Neural-network predictions for real and hypothetical materials:

hexagonal CdS(0001)A on orthorhombic BaNb$_2$O$_6$(010); ML-r2SCAN+rVV10 with HSE06 band edges; valence band lineup (film measured from the substrate) 1.8 eV
orthorhombic Sn$_2$S$_3$(101) on cubic CaO(100); ML-r2SCAN+rVV10 with HSE06 band edges; valence band lineup (film measured from the substrate) 1.1 eV
hexagonal CuI(10$\bar{1}$0) on tetragonal BaZrN$_2$(001); ML-r2SCAN+rVV10 with HSE06 band edges; valence band lineup (film measured from the substrate) -0.8 eV
R3m GeTe(11-20) on I-42d CuAlTe2(001), fit 2; ML-r2SCAN+rVV10 with HSE06 band edges; valence band lineup (film measured from the substrate) 0.7 eV
Pnma NdGaO3(110) on R-3c LaAlO3(10-14); ML-r2SCAN+rVV10 with HSE06 band edges (remark: 4f levels left out); valence band lineup (film measured from the substrate) -0.2 eV
monoclinic ZrS$_3$(001) on cubic ZrO$_2$(110); ML-r2SCAN+rVV10 with HSE06 band edges; valence band lineup (film measured from the substrate) -0.5 eV
hexagonal MoS$_2$(0001) on cubic CoAl$_2$O$_4$(100); ML-r2SCAN+rVV10 with HSE06 band edges; valence band lineup (film measured from the substrate) 1.9 eV
rhombohedral RbNdSe$_2$(10$\bar{1}$4) on orthorhombic ZnSiN$_2$(100), lattice match 2; ML-r2SCAN+rVV10 with HSE06 band edges (remark: 4f levels left out); valence band lineup (film measured from the substrate) 1.0 eV